# Values estimated by a neural network for possibly hypothetical materials

When tetragonal Hf2TcRh in P4/mmm is calculated with ML-DFT (r2SCAN), the ΔEf is -0.8 eV per atom.